Estimates for ideal, clean interfaces

Compound & Theory & Work of separation [J/m²] \\
\hline
GeSb2Te4 (0001) on a BaO2 (001) substrate & surrogate r2SCAN+rVV10 & 0.31 \\